Surrogate-model predictions

monoclinic HfO2, Mn interstitial with a single La atom replacing Hf as its nearest neighbour | estimated HSE06 | pair binding energy at total charge +2 1.07 eV
hexagonal La2O3, calcium substituting for lanthanum next to an oxygen atom at an interstitial site | ML-HSE06 (remark: shallow levels aren't counted) | energy of the -1/-3 transition above the valence band top 2.36 eV